Machine-learning estimates, not calculations

HfZrO4 [Pc], Li on Hf's site next to interstitial Co, an ordered alloy by surrogate HSE06 => equilibrium binding energy at the host's own trapped hole's level 1.21 eV
wurtzite AlN [P63mc], empty Al lattice site directly beside one La atom in place of a host Al atom by ML-HSE06 => binding energy (positive if they attract) (La_Al(0) + v_Al(0) → La_Al–v_Al(0)) 1.04 eV
rutile GeO2 [P42/mnm], nearest-neighbor pair of Zn substituting for Ge and N replacing an O atom by ML-HSE06 => binding energy at E_F = the conduction band's bottom -1.23 eV
monoclinic HfO2, Ca on Hf's site next to interstitial C by ML-HSE06 => binding energy of the neutral pair 5.16 eV
monoclinic ZrO2, Mo_Zr-Na_Zr complex by ML-HSE06 => binding energy when E_F lies at mid-gap 1.57 eV
zinc-blende ZnS [F-43m], Co_i defect next to Al occupying one Zn site by surrogate HSE06 => fixed-charge binding energy (q = +2) -0.44 eV
α-quartz SiO2, Nb_Si-Cu_i pair by estimated HSE06 => pair binding energy at total charge +3 -1.35 eV
hafnon (HfSiO4), Ni substituting for Si paired with a Mn atom at an interstitial site by ML-HSE06 => complex binding energy, Ni_Si(0) + Mn_i(+3) → Ni_Si–Mn_i(+3) 1.81 eV
rutile (TiO2), Mo occupying one Ti site and interstitial C side by side by estimated HSE06 => energy released by the reaction Mo_Ti(0) + C_i(0) → Mo_Ti–C_i(0) 0.63 eV
zinc-blende GaSb, S at a Sb site paired with S substituting for Sb by estimated HSE06 => binding energy of the 0 complex 0.56 eV
InGaZnO4 [P2/m], Be on In's site next to Na on Zn's site, an ordered alloy by ML-predicted HSE06 => energy gain upon Be_In(0) + Na_Zn(-1) → Be_In–Na_Zn(-1) 0.5 eV
silicon, nearest-neighbor pair of interstitial F and interstitial Cr by surrogate HSE06 => binding energy of the neutral pair 1.73 eV
wurtzite GaN, carbon atom occupying a gallium site next to an extra, interstitial potassium atom by surrogate HSE06 => energy lowering upon pairing, C_Ga(+1) + K_i(+1) + 2 e⁻ → C_Ga–K_i(0) 1.05 eV
fluorite CeO2, one Ag atom in place of a host Ce atom next to an extra Be atom between lattice sites by surrogate HSE06 => energy lowering upon pairing, Ag_Ce(0) + Be_i(+2) → Ag_Ce–Be_i(+2) 0.83 eV
C [Fd-3m], extra H atom between lattice sites paired with Ag on the C sublattice at nearest-neighbour distance by ML-predicted HSE06 => binding energy of the complex formed via Ag_C(-2) + H_i(0) → Ag_C–H_i(-2) 3.18 eV
CuAu-type InGaAs2, complex of Li in place of one Ga atom and a Na interstitial, an ordered alloy by ML-HSE06 => binding energy (positive if they attract) (between neutral defects) 1.24 eV
2H-WSe2, Sc on W's site next to Ta on W's site by surrogate HSE06 => fixed-charge binding energy for Sc_W(-2) + Ta_W(-1) → Sc_W–Ta_W(-3) -0.93 eV
4H-SiC, extra C atom between lattice sites as a nearest neighbour of Sb occupying one C site by surrogate HSE06 => binding energy of the 0 complex 0.91 eV
2H-MoS2 [P63/mmc], nearest-neighbour pair of Se substituting for S and the P_Mo substitutional defect by ML-HSE06 => binding energy of the 0 complex 0.01 eV
wurtzite ZnO [P63mc], Cd-on-Zn substitution and the Cu interstitial on neighbouring sites by ML-estimated HSE06 => binding energy (positive if they attract) (Fermi level at mid-gap) 0.18 eV
wurtzite BeO, Li substituting for Be adjacent to one N atom in place of a host O atom by ML-predicted HSE06 => E_B (neutral) 1.74 eV
zinc-blende AlAs, nearest-neighbour configuration of a single C atom replacing As and Si occupying one Al site by ML-predicted HSE06 => binding energy (positive if they attract) (between neutral defects) 2.61 eV
fluorite CaF2, P at a site normally held by Ca with Cu at a site normally held by Ca as its nearest neighbour by ML-predicted HSE06 => association energy for Cu_Ca(-2) + P_Ca(-3) → Cu_Ca–P_Ca(-5) 0.07 eV
zinc-blende GaAs [F-43m], Al on Ga's site next to a vacancy of Ga by estimated HSE06 => fixed-charge binding energy for Al_Ga(0) + v_Ga(-2) → Al_Ga–v_Ga(-2) 0.07 eV
bulk hexagonal BN, first-neighbour pair formed by Ti at a site normally held by B and an interstitial H atom by ML-predicted HSE06 => E_B (neutral) 3.4 eV
tetragonal rutile SnO2, molybdenum replacing a tin atom paired with a silicon atom occupying a tin site by estimated HSE06 => binding energy of the +2 complex 0.36 eV
rhombohedral perovskite LaAlO3, 1NN complex of In on the La sublattice with N at a site normally held by O by surrogate HSE06 => reaction energy gain for In_La(+1) + N_O(+4) + h⁺ → In_La–N_O(+6) 0.74 eV
zinc-blende SiGe, first-neighbour pair formed by Se on the Si sublattice and the O interstitial, an ordered alloy by ML-estimated HSE06 => binding energy (positive if they attract) (Se_Si(0) + O_i(0) → Se_Si–O_i(0)) 0.3 eV
beta-Si3N4, Sr on the Si sublattice next to the Be_Si substitutional defect by surrogate HSE06 => binding energy, neutral complex from neutral partners 2.38 eV
zinc-blende ZnSe, single C atom replacing Zn next to the Y-on-Zn substitution by surrogate HSE06 => binding energy of the neutral pair 0.99 eV
bixbyite In2O3 [Ia-3], La on In's site next to Te on O's site by estimated HSE06 => binding energy (positive if they attract) (between neutral defects) 0.11 eV
zinc-blende InP, K_i defect and the Ge_In substitutional defect side by side by ML-HSE06 => equilibrium binding energy at the valence band's top -0.28 eV